Surrogate-model predictions

Compound & Theory & Remark & W$_{sep}$ [J/m2] \\
\hline
P63/mmc WSe2(0001) on F-43m BeTe(100) & ML-predicted r2SCAN+rVV10 & - & 0.34 \\
YOF(0001) deposited on ZnF$_2$(100) & ML-predicted r2SCAN+rVV10 & - & 0.77 \\
Sr$_2$TiO$_4$(001) deposited on HgCdTe$_2$(100) [zincblende (110)] & ML-predicted r2SCAN+rVV10 & - & 0.4 \\
CoO(100) deposited on SrS(100) & ML-predicted r2SCAN+rVV10 & - & 0.63 \\
Nb$_2$B$_3$(010) deposited on TiAlN$_2$(001) [rock salt (100)] & ML-predicted r2SCAN+rVV10 & - & 2.88 \\
Fm-3m HfN(100) on Fm-3m TbN(100) & ML-predicted r2SCAN+rVV10 & this method failed a lab check: work of separation & 2 \\
HfB$_2$(10-11) deposited on LaPt$_2$(110) & ML-predicted r2SCAN+rVV10 & - & 3.28 \\
P4/mmm K2PtCl4(001) on R-3m SrZrN2(10-14) & ML-predicted r2SCAN+rVV10 & - & 0.54 \\
ZrTe(10-10) deposited on NiSb(10-10) & ML-predicted r2SCAN+rVV10 & - & 0.62 \\
AgMg(110) on α-cristobalite-structured SiO$_2$(111) & ML-predicted r2SCAN+rVV10 & this method failed a lab check: a work of adhesion's change between two substrates & 0.94 \\
P63/mmc Ti2AlN(0001) on P4/mbm YB4(100) & ML-predicted r2SCAN+rVV10 & - & 2.99 \\
cubic GeTe(110) deposited on Rb$_2$P$_3$(111) & ML-predicted r2SCAN+rVV10 & - & 0.49 \\
TlF(100) deposited on MnTiO$_3$(01-12) & ML-predicted r2SCAN+rVV10 & - & 0.51 \\
Fd-3m YIr2(100) on F-43m GaP(100) & ML-predicted r2SCAN+rVV10 & this method failed a lab check: work of separation & 3.99 \\
F-43m CdTe(111)B on Immm RbO(011) & ML-predicted r2SCAN+rVV10 & - & 0.56 \\
CuAl$_2$(110) deposited on trigonal SiO$_2$(10-10) & ML-predicted r2SCAN+rVV10 & this method failed a lab check: work of separation & 2.47 \\
Hf$_2$Si(101) deposited on LaMg$_3$(100) & ML-predicted r2SCAN+rVV10 & - & 2.36 \\
Fm-3m KI(100) on P41212 SiO2(100) & ML-predicted r2SCAN+rVV10 & - & 1.08 \\
Cd(10-11) deposited on Pd(111) & ML-predicted r2SCAN+rVV10 & - & 3.17 \\
TbMg(110) deposited on HfSiO$_4$(101) & ML-predicted r2SCAN+rVV10 & this method failed a lab check: work of separation & 1.89 \\
I23 Bi12SiO20(100) on P4/mmm K2PtCl4(001) & ML-predicted r2SCAN+rVV10 & - & 0.6 \\
LuIr$_2$(110) deposited on CeO$_2$(110) & ML-predicted r2SCAN+rVV10 & this method failed a lab check: work of separation & 2.31 \\
Pm-3m PrCd(100) on P63/mmc CuScO2(11-22) & ML-predicted r2SCAN+rVV10 & this method failed a lab check: work of separation & 2.52 \\
Pm-3m NdZn(111) on P4/nmm BiOF(001) & ML-predicted r2SCAN+rVV10 & this method failed a lab check: work of separation & 1.77 \\
P63/mmc Ti3AlC2(0001) on Pnma Ir2Si(010) & ML-predicted r2SCAN+rVV10 & - & 5.67 \\
Pd(111) deposited on LaMg$_3$(100) & ML-predicted r2SCAN+rVV10 & - & 3.7 \\
Pa-3 PdAs2(110) on Im-3m Cs(110) & ML-predicted r2SCAN+rVV10 & - & 1.1 \\
P63/mmc MnSb(10-11) on Pbam Pb3O4(100) & ML-predicted r2SCAN+rVV10 & this method failed a lab check: work of separation & 1.63 \\
P6/mmm LaCu2(10-11) on I41/amd Mo2N(100) & ML-predicted r2SCAN+rVV10 & - & 2.58 \\
ScPt$_3$(111) deposited on Na$_2$Te(111) & ML-predicted r2SCAN+rVV10 & this method failed a lab check: work of separation & 0.89 \\
NbIr$_3$(100) deposited on CuAl(10-1) & ML-predicted r2SCAN+rVV10 & - & 5.36 \\
MgCl$_2$(0001) deposited on TbVO$_4$(100) & ML-predicted r2SCAN+rVV10 & - & 0.31 \\